{"formula": "MoTiN2", "sg": "R-3m, no. 166", "xc": "ML-PBEsol", "resistivity at 300 K [μΩ cm]": 25.0}
{"formula": "HfZrAu", "sg": "I4mm, no. 107", "xc": "ML-PBEsol", "resistivity at 300 K [μΩ cm]": 24.5}
{"formula": "AlZn2In", "sg": "I4/mmm, no. 139", "xc": "ML-r2SCAN", "resistivity at 300 K [μΩ cm]": 7.2}
{"formula": "MgInNi3Sn5", "sg": "P1, no. 1", "xc": "ML-r2SCAN", "resistivity at 300 K [μΩ cm]": 22.3}
{"formula": "Mg2Ta12Mo9AsPd3", "sg": "I4/mmm, no. 139", "xc": "ML-PBEsol", "resistivity at 300 K [μΩ cm]": 35.1}
{"formula": "Lu2W3", "sg": "Cmcm, no. 63", "xc": "ML-r2SCAN", "resistivity at 300 K [μΩ cm]": 43.4}
{"formula": "WPt2", "sg": "Fmmm, no. 69", "xc": "ML-r2SCAN", "resistivity at 300 K [μΩ cm]": 16.8}
{"formula": "VCrNi3GeAs2", "sg": "P-6m2", "xc": "ML-PBEsol", "resistivity at 300 K [μΩ cm]": 95}
{"formula": "Bi4TeAs", "sg": "Cmcm, no. 63", "xc": "ML-PBEsol+SOC", "resistivity at 300 K [μΩ cm]": 58}
{"formula": "RhNi3Sb8", "sg": "P2/m, no. 10", "xc": "ML-r2SCAN", "resistivity at 300 K [μΩ cm]": 19.6}
{"formula": "Er3Al3Co2Ni", "sg": "Cmm2, no. 35", "xc": "ML-r2SCAN", "resistivity at 300 K [μΩ cm]": 63}
{"formula": "Pt2In2Al", "sg": "P-3m1, no. 164", "xc": "ML-r2SCAN", "resistivity at 300 K [μΩ cm]": 7.0}